1. LiCa (Fd-3m): ML-r2SCAN enthalpy of formation 0.00 eV/atom
2. ordered Sr₀.₇₅Ca₀.₂₅Se (P4/mmm): ML-r2SCAN+rVV10 enthalpy of formation -2.35 eV/atom
3. In₁₅Ti₉Se₃₅ (P1̄): ML-r2SCAN+rVV10 enthalpy of formation -0.92 eV/atom
4. AlLiGe (P4/nmm): ML-r2SCAN+rVV10 enthalpy of formation -0.30 eV/atom
5. Mn4CoIr3 (P-6m2): ML-r2SCAN enthalpy of formation -0.28 eV/atom
6. C12H12F4N2O4 (C2/c): ML-r2SCAN+rVV10 enthalpy of formation -0.57 eV/atom
7. Nb₈CoPTe₈ (P2₁2₁2): ML-r2SCAN+rVV10 enthalpy of formation -0.59 eV/atom
8. Ti₇ThAc₈O₂₈ (Aem2): ML-HSE06 enthalpy of formation -3.49 eV/atom
9. Sn₄Zr₅Ca₉N₁₈ (C2/m): ML-r2SCAN enthalpy of formation -1.21 eV/atom
10. ordered Ba₀.₂₅Ca₀.₇₅Cu₂B₂O₆ (P222): ML-r2SCAN+U enthalpy of formation -2.18 eV/atom
11. MgRb₂K₂O₃ (C2/m): ML-r2SCAN enthalpy of formation -1.60 eV/atom
12. PaO (Fm3̄m): ML-r2SCAN enthalpy of formation -2.65 eV/atom
13. Ga₅ZnPt₆ (P6̄2m): ML-r2SCAN enthalpy of formation -0.67 eV/atom
14. SnPdNb (P6₃/mmc): ML-r2SCAN+rVV10 enthalpy of formation -0.28 eV/atom
15. SrGa2Se4 (I422): ML-r2SCAN+rVV10 enthalpy of formation -1.22 eV/atom
16. Co₂Mn (C2/m): ML-r2SCAN enthalpy of formation -0.02 eV/atom
17. K₂S₂O₇ (P1̄): ML-r2SCAN enthalpy of formation -1.79 eV/atom
18. Ga₂Ir₅Sc (R3m): ML-r2SCAN enthalpy of formation -0.53 eV/atom
19. Bi₅Sn₃CaF₂₃ (P1): ML-r2SCAN+rVV10 enthalpy of formation -2.74 eV/atom
20. TiCr₂OSe₄ (P1̄): ML-r2SCAN+rVV10 enthalpy of formation -1.31 eV/atom
21. Zn₂Pt₅Ba (Immm): ML-r2SCAN enthalpy of formation -0.58 eV/atom
22. Rh₆YSi₄ (P6̄m2): ML-r2SCAN enthalpy of formation -1.04 eV/atom
23. CdScO₅As (C2/c): ML-r2SCAN enthalpy of formation -2.18 eV/atom
24. MnCu4Al (Cmmm): ML-r2SCAN enthalpy of formation -0.14 eV/atom
25. Al₃AgNi₂ (P4/mmm): ML-r2SCAN enthalpy of formation -0.46 eV/atom
26. Pt₆Cu₃Fe₁₁Al₄ (F4̄3m): ML-r2SCAN enthalpy of formation -0.33 eV/atom
27. K₃TeO₅ (R3̄m): ML-r2SCAN enthalpy of formation -1.46 eV/atom
28. ScV (P2₁3): ML-r2SCAN enthalpy of formation 0.13 eV/atom
29. In₄Be₂Sr (P4/mmm): ML-r2SCAN enthalpy of formation -0.12 eV/atom
30. PtTi₂SrO₆ (Fm3̄m): ML-r2SCAN enthalpy of formation -2.66 eV/atom
31. SnIr₄Ba₂As₃ (P4̄m2): ML-r2SCAN enthalpy of formation -0.60 eV/atom
32. RhLiK₂Cl₆ (P3̄m1): ML-r2SCAN+rVV10 enthalpy of formation -1.73 eV/atom